Estimates for ideal, clean interfaces

According to ML-r2SCAN+rVV10, Pmn21 Cu2MgSiS4(010) on Immm Rb2PtS2(001) has a work of separation of 0.4 J/m2.
At the ML-r2SCAN+rVV10 level, R-3 CaMgC2O6(10-14) with a P4_2/mnm MgF2(100) overlayer shows a work of separation of 0.9 J/m2.
At the ML-r2SCAN+rVV10 level, Fm-3m Al(111) on P63/mmc Tm(10-11) shows a work of separation of 2.6 J/m2.
According to ML-r2SCAN+rVV10, Al(001) bonded to TaN-terminated Ta2N(11−21) (remark: this method has passed no lab check, and failed one on pairs that react) has a work of separation of 3.1 J/m2.
At the ML-r2SCAN+rVV10 level, R-3 ZnSnF6(01-12) with a P6_3/mmc Ti(10-10) overlayer (remark: this method failed a lab check: work of separation) shows a work of separation of 4.4 J/m2.
According to ML-r2SCAN+rVV10, Pm-3m KZnF3(110) with a Fm-3m ScSe(100) overlayer (remark: this method failed a lab check: work of separation) has a work of separation of 1.3 J/m2.
At the ML-r2SCAN+rVV10 level, P6_3mc AlN(11-20) with a Pnna SnWO4(010) overlayer shows a work of separation of 1.1 J/m2.
At the ML-r2SCAN+rVV10 level, Fm-3m NbC(100) on Pm-3m Ni3Si(100) shows a work of separation of 3.6 J/m2.
At the ML-r2SCAN+rVV10 level, Fm-3m Pd(111) on P-421m BaS3(101) (remark: this method failed a lab check: work of separation) shows a work of separation of 1.5 J/m2.
At the ML-r2SCAN+rVV10 level, Pt(001) bonded to BaO-terminated BaSnO3(001) (remark: this method failed a lab check: a work of adhesion's change between two substrates) shows a work of separation of 1.2 J/m2.
At the ML-r2SCAN+rVV10 level, P4/mbm Nb3B2(110) with a Cmcm CrB(021) overlayer shows a work of separation of 6.3 J/m2.
According to ML-r2SCAN+rVV10, R-3c CaCO3(21-34) with an I4/mmm WSi2(101) overlayer (remark: this method failed a lab check: work of separation) has a work of separation of 0.8 J/m2.
According to ML-r2SCAN+rVV10, Pd(001) on YB2(10−11) (aluminium diboride structure) (remark: this method has passed no lab check, and failed one on pairs that react) has a work of separation of 3.8 J/m2.
According to ML-r2SCAN+rVV10, P6/mmm SrPd5(10-10) on R-3c LaAlO3(10-14) (remark: this method failed a lab check: work of separation) has a work of separation of 1.4 J/m2.
According to ML-r2SCAN+rVV10, Fm-3m Ar(100) with a Pbam Pb3O4(100) overlayer has a work of separation of 0.1 J/m2.
At the ML-r2SCAN+rVV10 level, Im-3m W(110) with a Cmcm YSi(001) overlayer shows a work of separation of 3.1 J/m2.
According to ML-r2SCAN+rVV10, Fd-3m Ge(111) with a P-3m1 Pd3P2S8(0001) overlayer has a work of separation of 0.4 J/m2.
According to ML-r2SCAN+rVV10, Fd-3m C(110) on Pmc21 AlGaN2(100) [wurtzite (11-20)] has a work of separation of 2.5 J/m2.
According to ML-r2SCAN+rVV10, P-3m1 Ti2O(10-10) on P63/mmc MoTe2(0001) (remark: this method failed a lab check: work of separation) has a work of separation of 1.8 J/m2.
At the ML-r2SCAN+rVV10 level, F-43m InAs(110) with an I4/mmm In(110) overlayer (remark: this method failed a lab check: work of separation) shows a work of separation of 0.8 J/m2.
At the ML-r2SCAN+rVV10 level, Fm-3m Au(100) with a P6_3/mmc VP(10-10) overlayer shows a work of separation of 2.2 J/m2.
At the ML-r2SCAN+rVV10 level, Pm-3m NdB6(111) with a Pm-3m LaPd3(110) overlayer shows a work of separation of 2.4 J/m2.
According to ML-r2SCAN+rVV10, Pnma CaZrO3(010) with a Pm-3m YPt3(110) overlayer (remark: this method failed a lab check: work of separation) has a work of separation of 1.8 J/m2.
According to ML-r2SCAN+rVV10, F-43m InSb(110) with a Fm-3m Cu(100) overlayer (remark: this method failed a lab check: work of separation) has a work of separation of 1.5 J/m2.
At the ML-r2SCAN+rVV10 level, Pm-3m CsBr(110) with a P6_3/m Nb3Se4(10-10) overlayer (remark: this method failed a lab check: work of separation) shows a work of separation of 0.7 J/m2.
At the ML-r2SCAN+rVV10 level, F-43m ScPtSb(110) with a Pnma Ir2Si(001) overlayer (remark: this method failed a lab check: work of separation) shows a work of separation of 2.7 J/m2.
At the ML-r2SCAN+rVV10 level, Pm-3m TbHg(111) with a P6_3/mmc Ti(10-11) overlayer shows a work of separation of 3 J/m2.
At the ML-r2SCAN+rVV10 level, Cmc2_1 Ag5SbS4(110) with a Pm-3m RuAl(111) overlayer (remark: this method failed a lab check: work of separation) shows a work of separation of 3.1 J/m2.
According to ML-r2SCAN+rVV10, I4/mmm Y2BiO2(103) with a P6/mmm YB2(10-10) overlayer has a work of separation of 2.5 J/m2.
At the ML-r2SCAN+rVV10 level, CoAl(110) on Mo2N(101) (anti-anatase structure) (remark: this method has passed no lab check, and failed one on pairs that react) shows a work of separation of 3.5 J/m2.
At the ML-r2SCAN+rVV10 level, Pm-3m VRh3(110) with an I4/mcm Fe2B(211) overlayer shows a work of separation of 4.8 J/m2.
According to ML-r2SCAN+rVV10, Im-3m Mo(100) on R-3c GaF3(01-12) (remark: this method failed a lab check: work of separation) has a work of separation of 1.6 J/m2.